Values estimated by a neural network

In3Li9Sb4Sn6Te2 (space group Pna21, No. 33) | ML-r²SCAN+rVV10 | hole mass: 0.29 m_e